Within ML-r2SCAN+rVV10, cubic KCl (100)/cubic C (100) (remark: this method failed a lab check) is found to have a work of separation of 0.31 J/m².